Estimates from a network trained on simulations for possibly hypothetical materials (not simulated directly).

Calculations on La3Y3Al5Pd2Au5 (#189) with ML-r2SCAN yield a plasma frequency of 3.2 eV.

Calculations on TiNi5Pb2 (I4/mmm) with ML-r2SCAN yield a plasma frequency of 3.2 eV.